Predictions of a model fitted to DFT for real and hypothetical materials (not calculations):

[ML-r2SCAN] Os₂Ge₃ [P4̄c2]: mean electron effective mass = 1.42 electron masses
[ML-r2SCAN+rVV10] Fr₁₄SiSeI₆O₅ [P1]: mean electron effective mass = 0.35 electron masses
[ML-r2SCAN] TiZrCa₂O₆ [P2₁/c]: mean electron effective mass = 1.00 electron masses
[ML-r2SCAN+rVV10] C₆H₁₂CuN₆O₁₀ [P1̄]: mean electron effective mass = 28 electron masses
[ML-r2SCAN] spodiosite-type Ca₂AsO₄Cl: mean electron effective mass = 0.51 electron masses
[ML-r2SCAN] hafnium oxyphosphate (Hf₂O(PO₄)₂) [Cmce]: mean electron effective mass = 2.25 electron masses
[ML-r2SCAN+rVV10] MgSO₄·4H₂O [P1]: mean electron effective mass = 0.54 electron masses
[ML-r2SCAN] Mn₃Ni₂O₈ [P4/mmm]: mean electron effective mass = 1.15 electron masses
[ML-r2SCAN] CrBF₄ [Pnma]: mean electron effective mass = 7.7 electron masses
[ML-r2SCAN+rVV10] K2Tl2IrO4 [C2/m]: mean electron effective mass = 6.3 electron masses
[ML-r2SCAN] NdAgSrO₃ [P2₁/m]: mean electron effective mass = 0.83 electron masses
[ML-r2SCAN] Sn₂Hf₃Li₆O₁₂ [P4/ncc]: mean electron effective mass = 1.22 electron masses
[ML-r2SCAN] Ca₂BN₂F [Pnma]: mean electron effective mass = 0.65 electron masses
[ML-r2SCAN] Al₂Th₃Hf₃Te₃N₈ [Pmmm]: mean electron effective mass = 0.51 electron masses
[ML-r2SCAN+rVV10] SrMgPBr [P2221]: mean electron effective mass = 0.44 electron masses
[ML-r2SCAN+U] CaBa₂As₇O₁₃F [P4̄]: mean electron effective mass = 2.12 electron masses
[ML-r2SCAN] KLiMgH4 [P63]: mean electron effective mass = 0.82 electron masses
[ML-r2SCAN] ScRbHBAs₂O₉ [P1̄]: mean electron effective mass = 0.60 electron masses
[ML-r2SCAN+U] MnBa₂O₄ [I4/mmm]: mean electron effective mass = 0.51 electron masses
[ML-r2SCAN] V₂Bi₄O₁₁ [P1̄]: mean electron effective mass = 3.1 electron masses
[ML-r2SCAN+rVV10] C15H17FN2O5 [P21]: mean electron effective mass = 9.7 electron masses
[ML-r2SCAN] Pu₂LiK₃O₆ [C2/m]: mean electron effective mass = 14.9 electron masses
[ML-r2SCAN+rVV10] samarium pyrosilicate (Sm₂Si₂O₇) [Cc]: mean electron effective mass = 0.63 electron masses
[ML-r2SCAN+rVV10] ScRbI₄ [C2/c]: mean electron effective mass = 4.7 electron masses